monoclinic C12H14O6 (001) surface (P21/c) by ML-r2SCAN+rVV10 → surface energy 0.2 J/m²
wurtzite-derived Zn2PN3 (100) surface by ML-r2SCAN+rVV10 → surface energy 1.6 J/m²